A fitted model's guesses (not calculations)

Crystal & Theory & Remark & Result \\
\hline
cubic CdS(110) on a Zr3GeO8(001) substrate & ML-r2SCAN+rVV10 with HSE06 band edges & - & VBO (film − the substrate) 2.05 eV \\
Rh(111) on top of Ni2Si(101) (Co2Si structure) & ML-r2SCAN+rVV10 & this method failed a lab check & work of separation W_sep 4.51 J/m² \\